Neural-network predictions for known or invented materials

| formula | method | interface energy [J/m²] |
|---|---|---|
| HfZn2 on AlGaN2(10-10) | ML-DFT-r2SCAN | -0.1 |